Machine-learning estimates, not calculations

hexagonal V2AlC(0001) deposited on tetragonal Tb2O2Te(103) was studied in ML-r²SCAN+rVV10 (remark: this method failed a lab check: work of separation), where its W_sep equals 2.3 J m-2.
cubic SrPd2(111) deposited on rhombohedral GeSb2Te4(0001) was studied in ML-r²SCAN+rVV10 (remark: this method failed a lab check: work of separation), where its W_sep equals 1.27 J m-2.
β′-TaRu(101) deposited on rhombohedral Zr3O(0001) was studied in ML-r²SCAN+rVV10, where its W_sep equals 4.39 J m-2.
Within ML-r²SCAN+rVV10, hexagonal Zr5Ge3(0001) deposited on rhombohedral ZrCl2(0001) (remark: this method failed a lab check: work of separation) is found to have a W_sep of 0.58 J m-2.
D03 Fe3Al(100) deposited on tetragonal WSi2(101) was studied in ML-r²SCAN+rVV10, where its W_sep equals 4.12 J m-2.
cubic Ge(111) deposited on orthorhombic GdAlO3(001) was studied in ML-r²SCAN+rVV10, where its W_sep equals 0.83 J m-2.
CsCl-type LiTl(110) deposited on half-Heusler ZrCoBi(100) was studied in ML-r²SCAN+rVV10 (remark: this method failed a lab check: work of separation), where its W_sep equals 1.54 J m-2.
orthorhombic CoB(110) deposited on cubic YSe(100) was studied in ML-r²SCAN+rVV10, where its W_sep equals 2.53 J m-2.
chalcopyrite AgGaTe2(101) deposited on half-Heusler YPtSb(110) was studied in ML-r²SCAN+rVV10, where its W_sep equals 1.14 J m-2.
Within ML-r²SCAN+rVV10, tetragonal TlInTe2(100) deposited on hexagonal CdSe(10-10) is found to have a W_sep of 0.28 J m-2.
orthorhombic AlGaN2(100) [wurtzite (11-20)] deposited on antifluorite K2S(110) was studied in ML-r²SCAN+rVV10, where its W_sep equals 0.76 J m-2.
cubic Laves phase PrPt2(110) deposited on half-Heusler YPtSb(110) was studied in ML-r²SCAN+rVV10 (remark: this method failed a lab check: work of separation), where its W_sep equals 2.44 J m-2.